| compound | space group | system | method | ionization energy [eV] |
|---|---|---|---|---|
| ThNI (0001) | No. 166 | - | ML-DFT (r2SCAN) | 6.02 |
| Pb3PoO4Br2 | Amm2 | (013) surface | ML-DFT (r2SCAN) | 5.74 |